Machine-learning estimates, not calculations

Q: What does estimated r²SCAN+rVV10 give for the Au(111)/RbNdS2(10-14) interface (remark: this method failed a lab check: work of separation)?
A: The work of separation is 0.75 J/m².

Q: What does estimated r²SCAN+rVV10 give for the W2C(010)/SrPd5(10-10) interface?
A: The work of separation is 4.23 J/m².

Task: estimate the estimated r²SCAN+rVV10 result for the WP2(010)/LuMg(100) interface.
Answer: work of separation 3.91 J/m²

Q: What does estimated r²SCAN+rVV10 give for the TiSi2(010) (Cmcm)/cubic BN(110) interface (remark: this method failed a lab check: work of separation)?
A: The work of separation is 2.19 J/m².

Q: What does estimated r²SCAN+rVV10 give for the LaS(100)/Ir2Si(001) interface?
A: The work of separation is 2.86 J/m².

Task: estimate the estimated r²SCAN+rVV10 result for the SrMnO3(111)/ZnO(10-10) interface.
Answer: work of separation 1.57 J/m²

Q: What does estimated r²SCAN+rVV10 give for I4/mmm WSi2(001) on Pm-3m Ca3PN(100) (remark: this method failed a lab check: work of separation)?
A: The work of separation is 2.3 J/m².

Q: What does estimated r²SCAN+rVV10 give for the Ba2ZnSb2(010)/Si2CN4(100) interface?
A: The work of separation is 0.76 J/m².